A fitted model's guesses for materials that may not exist (not simulated directly)

Compound  Symmetry  System  Functional  Result
Cr3MgSe4 (110)  No. 221  -  ML-r2SCAN+rVV10  surface energy 0.7 J/m^2
Cu  No. 225  dilute Fe impurity  ML-r2SCAN  solution energy relative to the elemental solute 0.7 eV